Within ML-HSE, a (102) slab of Bi2ErO4Br in P4/mmm (from the bulk band edges) (remark: 4f levels left out) is found to have an ionization energy of 6.35 eV.